Surrogate-model predictions

* cubic TaN(100)/RuIn3(001) stack: ML-estimated r2SCAN+rVV10 (remark: this method failed a lab check: work of separation) work of separation 1.77 J m-2
* Ru5Si3(010)/FeCo(110) stack: ML-estimated r2SCAN+rVV10 work of separation 4.3 J m-2
* MgAu(110)/AgBr(100) stack: ML-estimated r2SCAN+rVV10 (remark: this method failed a lab check: work of separation) work of separation 0.97 J m-2
* Fd-3m Si(111) on I41/amd ZrSiO4(100): ML-estimated r2SCAN+rVV10 work of separation 1.35 J m-2
* HfTe5(010)/Ir(111) stack: ML-estimated r2SCAN+rVV10 work of separation 1.27 J m-2
* FePt(001)/NdPt2(100) stack: ML-estimated r2SCAN+rVV10 work of separation 4.06 J m-2
* YGe3(010)/Nb(110) stack: ML-estimated r2SCAN+rVV10 work of separation 4.18 J m-2
* ZrGeO4(001)/Ge2As2Te5(0001) stack: ML-estimated r2SCAN+rVV10 work of separation 0.41 J m-2